CsGaO2 in R-3m, (11-20) surface, from the bulk band edges by ML-r2SCAN meta-GGA → ionization potential 3.6 eV